Rough figures, taken from calculations and perturbed at random

approximate hybrid DFT (HSE06) run on Si2N2O (Cmc21), Al on Si's site next to F on O's site finished: trap level Et − Ev (0/2-) = 5.05 eV
approximate hybrid DFT (HSE06) run on diamond cubic silicon (Fd-3m), (P_Si–C_Si) defect complex finished: trap level Et − Ev (0/-) = 0.91 eV
approximate hybrid DFT (HSE06) run on rhombohedral perovskite lanthanum aluminate, (N_O–F_O) defect complex (remark: the host may rearrange around F_O–N_O(+2)) finished: trap level Et − Ev (2+/+) = 1.46 eV
approximate hybrid DFT (HSE06) run on 4H-silicon carbide, (Ge_Si–B_Si) defect complex (remark: at or just beyond a band edge in HSE06) finished: trap level Et − Ev (+/0) = -0.15 eV
approximate hybrid DFT (HSE06) run on monoclinic zirconia (P2_1/c), (F_i–F_i) defect complex (remark: the host may rearrange around F_i–F_i(0)) finished: trap level Et − Ev (0/2-) = 1.73 eV
approximate hybrid DFT (HSE06) run on MgO (Fm-3m), Ga on Mg's site next to Sc on Mg's site finished: trap level Et − Ev (0/-) = 7.3 eV
approximate hybrid DFT (HSE06) run on w-aluminum nitride, (S_N–O_N) defect complex finished: trap level Et − Ev (2+/0) = 4.26 eV
approximate hybrid DFT (HSE06) run on ferroelectric orthorhombic hafnium oxide, (V_O–C_O) defect complex (remark: the host may rearrange around C_O–v_O(+8); C_O–v_O(+8) may not be converged; the host may rearrange around C_O–v_O(+6); C_O–v_O(+6) may not be converged) finished: trap level Et − Ev (8+/6+) = 1.78 eV
approximate hybrid DFT (HSE06) run on ZB gallium arsenide, (Si_Ga–As_Ga) defect complex finished: trap level Et − Ev (2+/+) = 0.56 eV
approximate hybrid DFT (HSE06) run on cubic Y2O3 (Ia-3), Ge on Y's site next to interstitial H (remark: some electrons of Ge_Y–H_i(-4) may be the host's own) finished: trap level Et − Ev (2-/4-) = 5.69 eV
approximate hybrid DFT (HSE06) run on wurtzite gallium nitride, (S_N–Mn_Ga) defect complex finished: trap level Et − Ev (2+/+) = 0.64 eV
approximate hybrid DFT (HSE06) run on c-indium oxide, (O_i–Si_In) defect complex finished: trap level Et − Ev (+/-) = 2.47 eV
approximate hybrid DFT (HSE06) run on hexagonal La2O3 (P-3m1), F on O's site next to Sr on La's site finished: trap level Et − Ev (0/2-) = 5.4 eV
approximate hybrid DFT (HSE06) run on diamond-cubic germanium, (P_Ge–C_Ge) defect complex finished: trap level Et − Ev (+/0) = 0.62 eV